Estimated by a model fitted to DFT

trigonal Hf2N2S (0001) covered by pyrochlore Bi2Ru2O7 (111) / ML-predicted r2SCAN+rVV10 (remark: this method failed a lab check: work of separation) / work of interfacial separation: 2.46 J/m²
fcc Au (111) covered by hexagonal NiSb (10-10) / ML-predicted r2SCAN+rVV10 / work of interfacial separation: 1.5 J/m²
marcasite-type NiSb2 (101) covered by fluorite-type NiSi2 (110) / ML-predicted r2SCAN+rVV10 / work of interfacial separation: 1.29 J/m²
hexagonal C (0001) covered by tetragonal BaNb7O9 (001) / ML-predicted r2SCAN+rVV10 / work of interfacial separation: 0.78 J/m²
hexagonal Sm (0001) covered by cubic LaNi2 (100) / ML-predicted r2SCAN+rVV10 / work of interfacial separation: 2.38 J/m²
cubic TiN (100) covered by bcc V (111) / ML-predicted r2SCAN+rVV10 / work of interfacial separation: 3.79 J/m²
trigonal Tm2O2S (01-11) covered by tetragonal Ba2Nb5O9 (001) / ML-predicted r2SCAN+rVV10 (remark: this method failed a lab check: work of separation) / work of interfacial separation: 1.32 J/m²
P-3m1 BaMg2As2(0001) on Pm-3m TlCl(100) / ML-predicted r2SCAN+rVV10 / work of interfacial separation: 0.41 J/m²